Output of a DFT surrogate for possibly hypothetical materials:

- Ca2Ga3Cu2Rh2Au (Immm): ML-HSE06 predicted band-gap energy 0.00 eV
- HfTeSe4 (Cmc21): ML-G0W0 with spin-orbit coupling predicted band-gap energy 1.03 eV
- Mg3Rh2CuIn3 (P-62m): ML-HSE06 predicted band-gap energy 0.00 eV
- S4B6Sb11 (F23): ML-HSE06 predicted band-gap energy 0.31 eV
- SrLi13Sb3As2 (R-3m): ML-HSE06 predicted band-gap energy 1.22 eV
- Lu2YO3(OH)Se (R-3m): ML-HSE06 predicted band-gap energy 3.02 eV
- YAs3O9 (Cc): ML-HSE06 predicted band-gap energy 5.57 eV
- Cs3CuWSeS4 (P21/m): ML-G0W0 with spin-orbit coupling predicted band-gap energy 2.33 eV
- RbCdFe2AgTe5 (P63mc): ML-QSGW predicted band-gap energy 1.44 eV
- Rh3Bi2S2 (R-3m): ML-HSE06 predicted band-gap energy 0.00 eV
- indium molybdate (R-3c): ML-HSE06 predicted band-gap energy 5.57 eV
- CaSr3OTe3 (P4/nmm): ML-HSE06 predicted band-gap energy 2.40 eV